Approximate values from a learned model for possibly hypothetical materials (not first-principles results):

amorphous Si69Mg17Ge7Y7 oxide; ML-r²SCAN with HSE06's shift (remark: a learned potential made the glass; this method failed a lab check); estimated Tauc bandgap E<sub>g</sub>: 6.07 eV
amorphous silicon yttrium aluminum oxynitride (Si<sub>0.43</sub>Y<sub>0.39</sub>Al<sub>0.18</sub>O<sub>1.005</sub>N<sub>0.473</sub>); ML-r²SCAN with HSE06's shift (remark: a learned potential made the glass; this method failed a lab check); estimated Tauc bandgap E<sub>g</sub>: 4.65 eV
amorphous La84Co16 oxide; ML-r²SCAN with HSE06's shift (remark: a learned potential made the glass; this method failed a lab check); estimated Tauc bandgap E<sub>g</sub>: 4.17 eV
a-Al<sub>0.6</sub>Zr<sub>0.16</sub>La<sub>0.15</sub>Ti<sub>0.09</sub>O<sub>1.63</sub>; ML-r²SCAN with HSE06's shift (remark: a learned potential made the glass; this method failed a lab check); estimated Tauc bandgap E<sub>g</sub>: 4.60 eV
a-Ge<sub>0.7</sub>Ti<sub>0.17</sub>Si<sub>0.08</sub>Ta<sub>0.05</sub>O<sub>2.02</sub>; ML-r²SCAN with HSE06's shift (remark: a learned potential made the glass; this method failed a lab check); estimated Tauc bandgap E<sub>g</sub>: 4.94 eV
a-Sn<sub>0.77</sub>Ba<sub>0.14</sub>Mg<sub>0.09</sub>O<sub>x</sub>; ML-r²SCAN with HSE06's shift (remark: a learned potential made the glass; this method failed a lab check); estimated Tauc bandgap E<sub>g</sub>: 2.62 eV
a-Al<sub>0.97</sub>Zr<sub>0.03</sub>O<sub>x</sub>; ML-r²SCAN with HSE06's shift (remark: a learned potential made the glass; this method failed a lab check); estimated Tauc bandgap E<sub>g</sub>: 5.69 eV
amorphous Al72Si20Ti8 oxide; ML-r²SCAN with HSE06's shift (remark: a learned potential made the glass; this method failed a lab check); estimated Tauc bandgap E<sub>g</sub>: 4.37 eV
amorphous 73.5GeO₂-14.3TiO₂-10.2ZrO₂-2Y₂O₃ (mol%); ML-r²SCAN with HSE06's shift (remark: a learned potential made the glass; this method failed a lab check); estimated Tauc bandgap E<sub>g</sub>: 4.82 eV
amorphous aluminum strontium hafnium silicon oxynitride (Al<sub>0.33</sub>Sr<sub>0.28</sub>Hf<sub>0.27</sub>Si<sub>0.12</sub>O<sub>0.827</sub>N<sub>0.486</sub>); ML-r²SCAN with HSE06's shift (remark: a learned potential made the glass; this method failed a lab check); estimated Tauc bandgap E<sub>g</sub>: 3.96 eV
a-Hf<sub>0.96</sub>Y<sub>0.04</sub>O<sub>x</sub>; ML-r²SCAN with HSE06's shift (remark: a learned potential made the glass; this method failed a lab check); estimated Tauc bandgap E<sub>g</sub>: 5.47 eV
a-Ti<sub>0.57</sub>Pb<sub>0.43</sub>O<sub>1.57</sub>; ML-r²SCAN with HSE06's shift (remark: a learned potential made the glass; this method failed a lab check); estimated Tauc bandgap E<sub>g</sub>: 3.55 eV
amorphous La49Ti39Al12 oxide; ML-r²SCAN with HSE06's shift (remark: a learned potential made the glass; this method failed a lab check); estimated Tauc bandgap E<sub>g</sub>: 4.63 eV
a-Se<sub>0.42</sub>Ge<sub>0.2</sub>Si<sub>0.2</sub>S<sub>0.18</sub>; ML-r²SCAN with HSE06's shift (remark: a learned potential made the glass; this method failed a lab check); estimated Tauc bandgap E<sub>g</sub>: 1.79 eV
amorphous Hf70Ba18Ir12 oxide; ML-r²SCAN with HSE06's shift (remark: a learned potential made the glass; this method failed a lab check); estimated Tauc bandgap E<sub>g</sub>: 4.31 eV
amorphous lanthanum zirconium oxynitride (La<sub>0.51</sub>Zr<sub>0.49</sub>O<sub>1.143</sub>N<sub>0.402</sub>); ML-r²SCAN with HSE06's shift (remark: a learned potential made the glass; this method failed a lab check); estimated Tauc bandgap E<sub>g</sub>: 3.41 eV
a-S<sub>0.63</sub>Te<sub>0.24</sub>P<sub>0.13</sub>; ML-r²SCAN with HSE06's shift (remark: a learned potential made the glass; this method failed a lab check); estimated Tauc bandgap E<sub>g</sub>: 1.23 eV
amorphous silicon yttrium aluminum oxynitride (Si<sub>0.79</sub>Y<sub>0.14</sub>Al<sub>0.07</sub>O<sub>1.378</sub>N<sub>0.345</sub>); ML-r²SCAN with HSE06's shift (remark: a learned potential made the glass; this method failed a lab check); estimated Tauc bandgap E<sub>g</sub>: 5.46 eV
a-La<sub>0.46</sub>Se<sub>0.31</sub>Ge<sub>0.23</sub>; ML-r²SCAN with HSE06's shift (remark: a learned potential made the glass; this method failed a lab check); estimated Tauc bandgap E<sub>g</sub>: 2.02 eV
a-Ta<sub>0.64</sub>Ge<sub>0.31</sub>Nb<sub>0.05</sub>O<sub>2.34</sub>; ML-r²SCAN with HSE06's shift (remark: a learned potential made the glass; this method failed a lab check); estimated Tauc bandgap E<sub>g</sub>: 4.78 eV
amorphous Si70Co22W8 oxide; ML-r²SCAN with HSE06's shift (remark: a learned potential made the glass; this method failed a lab check); estimated Tauc bandgap E<sub>g</sub>: 4.68 eV
a-Se<sub>0.71</sub>Ge<sub>0.25</sub>S<sub>0.04</sub>; ML-r²SCAN with HSE06's shift (remark: a learned potential made the glass; this method failed a lab check); estimated Tauc bandgap E<sub>g</sub>: 1.78 eV
amorphous Ta76C24 oxide; ML-r²SCAN with HSE06's shift (remark: a learned potential made the glass; this method failed a lab check); estimated Tauc bandgap E<sub>g</sub>: 4.68 eV
amorphous silicon boron lanthanum oxynitride (Si<sub>0.68</sub>B<sub>0.2</sub>La<sub>0.12</sub>O<sub>0.534</sub>N<sub>0.871</sub>); ML-r²SCAN with HSE06's shift (remark: a learned potential made the glass; this method failed a lab check); estimated Tauc bandgap E<sub>g</sub>: 4.64 eV
amorphous tantalum magnesium oxynitride (Ta<sub>0.75</sub>Mg<sub>0.25</sub>O<sub>1.442</sub>N<sub>0.455</sub>); ML-r²SCAN with HSE06's shift (remark: a learned potential made the glass; this method failed a lab check); estimated Tauc bandgap E<sub>g</sub>: 3.71 eV
amorphous N69Ti31 oxide; ML-r²SCAN with HSE06's shift (remark: a learned potential made the glass; this method failed a lab check); estimated Tauc bandgap E<sub>g</sub>: 3.93 eV
a-Se<sub>0.93</sub>Te<sub>0.03</sub>Ba<sub>0.02</sub>Zn<sub>0.02</sub>; ML-r²SCAN with HSE06's shift (remark: a learned potential made the glass; this method failed a lab check); estimated Tauc bandgap E<sub>g</sub>: 1.35 eV
a-TiHfO<sub>x</sub> (Ti:Hf = 87:13); ML-r²SCAN with HSE06's shift (remark: a learned potential made the glass; this method failed a lab check); estimated Tauc bandgap E<sub>g</sub>: 4.04 eV
a-Se<sub>0.6</sub>Ge<sub>0.35</sub>S<sub>0.05</sub>; ML-r²SCAN with HSE06's shift (remark: a learned potential made the glass; this method failed a lab check); estimated Tauc bandgap E<sub>g</sub>: 1.50 eV
a-Te<sub>0.61</sub>Nb<sub>0.39</sub>O<sub>2.2</sub>; ML-r²SCAN with HSE06's shift (remark: a learned potential made the glass; this method failed a lab check); estimated Tauc bandgap E<sub>g</sub>: 3.61 eV
amorphous zirconium oxynitride (ZrO<sub>1.195</sub>N<sub>0.537</sub>); ML-r²SCAN with HSE06's shift (remark: a learned potential made the glass; this method failed a lab check); estimated Tauc bandgap E<sub>g</sub>: 3.31 eV
a-Se<sub>0.57</sub>Sb<sub>0.28</sub>S<sub>0.15</sub>; ML-r²SCAN with HSE06's shift (remark: a learned potential made the glass; this method failed a lab check); estimated Tauc bandgap E<sub>g</sub>: 1.26 eV